ML estimates for materials that may not exist (not calculations)

We ran ML-r2SCAN and r2SCAN+rVV10 on NaNb3Ge2SBr12 (Cm, No. 8) and found that its static dielectric constant is 9.3.